# Predictions of a model fitted to DFT (not calculations)

With ML-r²SCAN+rVV10, we obtain for F-43m GaSb(110) on F-43m ZnS(111)A, fit 2 (remark: this method failed a lab check) a W_sep of 0.56 J/m^2. Calculations on a-Ge23Si8Te69 (at.%) with ML-HSE06 hybrid DFT (remark: a learned potential made the glass) yield an estimated band gap excluding tail states of 1.32 eV. Calculations on amorphous Si59C41 oxynitride with 22% N with ML-r²SCAN+rVV10 (remark: a learned potential made the glass) yield a Young's modulus (Y) of 74 GPa. With ML-HSE06 hybrid DFT, we obtain for Na8Al6Si6O24S in No. 195 an estimated band-gap energy of 5.06 eV. Calculations on a Sr2MgNi2P2O12(10-1) slab in No. 2 (from the bulk band edges) with ML-HSE06 hybrid DFT yield an ionization potential of 7.49 eV. With ML-r²SCAN+rVV10, we obtain for a-Ga33Ge28Te31Se8 (at.%) (remark: a learned potential made the glass) a mass density ρ_m of 5.31 g/cm³. Calculations on a Li5NbO4(001) slab in No. 59 with ML-r²SCAN+U+rVV10 yield an ionization potential of 2.26 eV. Calculations on SbGdO4 in No. 13 with ML-r2SCAN meta-GGA yield a r2SCAN electronic dielectric constant of 4.12. Calculations on Gd5Ga3Ru2Pb5O15 in P63/mcm with ML-r2SCAN meta-GGA yield a bulk modulus B_0 of 115 GPa. Calculations on the In0.375Ga0.625As–GaAs0.3125Sb0.6875 heterointerface, pseudomorphic on CdTe(001) with ML-HSE06+SOC (remark: this method failed a lab check) yield a VBM of the first layer relative to the second layer of -0.22 eV. With ML-HSE06 hybrid DFT, we obtain for a CHLiN2(001) slab in No. 19 (from the bulk band edges) an ionization potential of 6.67 eV. Calculations on a-Al2O3–MgO–SiO2 (72.4 mol% Al2O3, 19 mol% MgO, 8.6 mol% SiO2) with ML-r²SCAN with HSE06's shift (remark: a learned potential made the glass; this method failed a lab check) yield an estimated Tauc-plot optical bandgap of 5.44 eV. Calculations on a-HfO2–Lu2O3 (96.9 mol% HfO2, 3.1 mol% Lu2O3) with ML-r²SCAN+rVV10 (remark: a learned potential made the glass) yield a mass density ρ_m of 9.52 g/cm³. Calculations on monolayer h-BN on As(0001) with ML-r²SCAN+rVV10 yield an unrelaxed W_sep of 0.24 J/m^2. Calculations on Ta2N3F in No. 4 with ML-r2SCAN meta-GGA (remark: without LO-TO splitting) yield a highest phonon wavenumber at q = 0 (without LO–TO splitting) of 929 cm-1. Calculations on Fr3K2AgSb2 in No. 166 (temperature: 300) with ML-r²SCAN+rVV10 yield a κ_L (avg., isotopically pure, 300 K, r2SCAN-BTE) of 0.45 W m⁻¹ K⁻¹. Calculations on the Ag(100)/ML SnSe contact with ML-r²SCAN+rVV10 yield an unrelaxed W_sep of 0.89 J/m^2. With ML-r²SCAN+rVV10, we obtain for a Hg4PAsI2(101) slab in No. 121 a surface energy per unit area of 0.28 J/m^2. Calculations on FrCsRb2Hf2O6 in No. 11 (300 K) with ML-r2SCAN meta-GGA yield a lattice thermal conductivity κ_l in the absence of isotopic disorder of 1.00 W m⁻¹ K⁻¹. Calculations on HfMnNi6 in No. 194 with ML-r2SCAN meta-GGA yield a shear modulus μ of 87 GPa. Calculations on a LuNi4B(11-24) slab in No. 191 with an ML model of the study of adsorption in HSE06+D4 (starting from r²SCAN's structures) yield a ΔE_ads(CO) at the HSE06-D4 level of -2.46 eV. With ML-r2SCAN meta-GGA, we obtain for BaNiIr in No. 74 an electron-phonon resistivity at 300 K of 47 micro-ohm cm. Calculations on the Al–Si antisite pair in Al7GaCo14Si8W2 in No. 38 (charge: 0) with ML-r2SCAN meta-GGA yield a ΔE for site exchange of a nearby atom pair of -0.20 eV. Calculations on the In0.375Ga0.625As0.3125Sb0.6875–In0.25Al0.75As0.375Sb0.625 heterointerface, pseudomorphic on In0.625Al0.375As(001) with ML-HSE06+SOC (remark: this method failed a lab check) yield a CBM of the second layer relative to the first layer of 0.60 eV.